Estimates, from a fitted model

# ML-estimated Debye temperature [kelvins]; ML-estimated thermal expansion coefficient [10⁻⁶/K]
Mn0.05Ca0.95Fe2As2 246 17
SmNiP2 402 12
HfMg2 283 14
MnPbOs2 221 9
BaPt2B2 279 8
BaNi2 177 15
Zr3Si3Pd4 (Pnma) 364 10
Ce4Re2Ta8 (R-3) 180 6.9
TaSi2Rh2 349 9
Sc3B8N7 (P6/mmm) 871 5.8
TaGeTe2 177 11
LaPd2 218 14
Cu0.21Rh0.79S2 339 9
Tc5SiS2 360 9
FeSb0.2As1.8 480 11
Mo2Ru 388 7.5
Cd2Rh9Y 308 10
Fe2.56Co0.1Rh5B2 366 10
Cr0.6Ru0.4 457 10
Nb2SnO 292 10
TmB2Os2 323 6.1
CeMoGe3 264 12
LaAuSi (P6/mmm) 260 12
Ba0.85Ni4As11.99Si0.01 324 12